Learned estimates of DFT results for real and hypothetical materials

YMo2SbO9 in No. 15, H interstitial / ML-HSE06 (remark: further charges may be stable) / (0/+) charge transition level above the VBM: 2.8 eV
LaCeZn4 in F-43m, (100) surface / ML-r2SCAN / surface energy per unit area: 1.1 J m⁻²
HfTi4Bi3 in No. 62 / ML-r2SCAN, quasi-harmonic to first order / average linear CTE at room temperature (r2SCAN): 12 ppm/K
Sr2CaN in No. 6, (010) surface / ML-r2SCAN / vacuum work function: 2.6 eV
a-W0.76Al0.11B0.09P0.04O2.68 / ML-r2SCAN+rVV10 (remark: a learned potential made the glass) / mass density: 4.9 g/cc
Ba2Rh2Sb in No. 15 / ML-r2SCAN+rVV10 / E_f: -0.6 eV/atom
FrAs4O6Cl in No. 191 / ML-r2SCAN+rVV10 / effective mass of electrons: 0.6 m_e
rhodium containing dissolved titanium at 550 kelvin / ML-r2SCAN / GB segregation free energy: -0.2 eV
Mg3Bi2 in R-3, Na on Mg's site / an ML model of the study of a defect (r2SCAN, against HSE06's band edges) (remark: further charges may be stable) / mid-gap defect formation energy in the most favourable chemical-potential limit: 0.3 eV
YP in No. 186 / ML-r2SCAN / direction-averaged phonon thermal conductivity of the isotopically pure crystal at room temperature from the Boltzmann transport equation with r2SCAN: 24 W m⁻¹ K⁻¹
YCuSe2 in No. 12, (20-1) surface, from the bulk band edges / ML-HSE06 / E_vac − E_VBM: 5.5 eV
SrSn4Te5 in No. 129 / ML-r2SCAN+rVV10 / direction-averaged phonon thermal conductivity of the isotopically pure crystal at room temperature from the Boltzmann transport equation with r2SCAN: 1.2 W m⁻¹ K⁻¹
amorphous Si51Ge31B18 oxide / ML-r2SCAN (remark: a learned potential made the glass) / low-frequency dielectric constant: 4.2
K3ZnH5 in No. 140, Gd substitutional on Zn / ML-HSE06 (remark: further charges may be stable; 4f levels left out) / (-/0) charge transition level above the VBM: 3.8 eV
Ga(HF2)F2 in No. 71 / ML-r2SCAN+rVV10 / effective mass of electrons: 0.6 m_e
double perovskite Sr2YTaO6, La substitutional on Sr / ML-r2SCAN with HSE06 band edges (remark: further charges may be stable) / (0/+) charge transition level above the VBM: 5.0 eV
ordered In0.75Ga0.25Te in No. 157, (0001) surface / ML-r2SCAN+rVV10 / E_vac − E_VBM: 5.2 eV
BaErAgTe3 in No. 63, (130) surface / an ML model of the study of adsorption in HSE06 (starting from r2SCAN's structures) / CO adsorption energy (HSE06): -0.4 eV
Na4SrCd3Sb4O12 in No. 15 / ML-r2SCAN / modulus of rigidity: 24 GPa
Sc5TaOs5 in No. 12, (010) surface / ML-RPBE / RPBE adsorption energy of N: -2.1 eV
Fd-3m HfMo2(100) on Cmc21 Sr2Nb2O7(010) / ML-r2SCAN+rVV10 with HSE06 band edges (remark: this method failed a lab check) / n-SBH: 0.0 eV
PbS(111) (Fm-3m)/Ba3GeO(010) (Pnma) heterostructure / ML-r2SCAN+rVV10 with HSE06 band edges / valence-band offset (PbS minus Ba3GeO): -0.8 eV
a-SiO2/a-HfO2 interface with Nb–Eu oxide interlayer (cation ratio 75:25) / ML-r2SCAN (remark: a learned potential made the glass; this method failed a lab check; the HfO2 is largely crystalline) / threshold voltage shift ΔVth: -0.21 V
BaLa2O4 in No. 62, antisite Ba on the La sublattice / ML-r2SCAN with HSE06 band edges (remark: further charges may be stable) / (-/0) charge transition level above the VBM: 0.9 eV